ML estimates:

When tetragonal Sr₂TaInGeO₈ in P4/mmm is calculated with ML-r2SCAN, the predicted bandgap is 2.65 eV.
We ran ML-r2SCAN on orthorhombic Tl₁₂CaPt₆ in Pnma and found that its predicted bandgap is 0.00 eV.